# Values estimated by a neural network for materials that may not exist (not calculations)

When a LaOF(101) (P4/nmm)/BaTiO3(110) (P4mm) stack is calculated with ML-r2SCAN+rVV10 with HSE06 band edges, the valence offset (film less substrate) is 0.04 eV.